Estimates, from a fitted model

Each compound, then its ML-estimated band gap [eV]
CaTl2Ag2Te5: 0.41
K2Ru0.95Mo0.05Br6: 1.5
Cs2Rb3ZrBr9: 4.0
Cu0.8Pd0.2Cl2: 1.8
SbGe2: 0.35
Cs4BaSn3Te9 (space group R3): 1.1
H2Se2O3F4: 5.2
SrSbBrO2 (space group I4/mmm): 3.4
CaCuSe2: 1.0
BiPS3.96Se0.04: 1.7
K3FeS6N6: 2.2
EuMg2H8Os: 2.0
Rb2Zn3SiAs4O16: 4.5
Na2SrGe0.99Sn0.01S4: 3.8
AgGe4Bi3Te7Se2: 0.45
Ba2InBiTe5: 1.2
InCuO0.5S1.5 (space group I-42d): 1.4
SmCoMo2O6Cl: 1.8
Na2Ni(GeSe3)2: 1.6
Tl3Sb0.04Bi1.96Cl9: 2.9
SrS0.6Se0.4: 3.9
Pb0.996Se0.0966S0.8694Cl0.038: 0.66
Co1.3Cr0.7GeO4: 2.8
Li0.0064Ag0.3136Bi2Se3: 0.58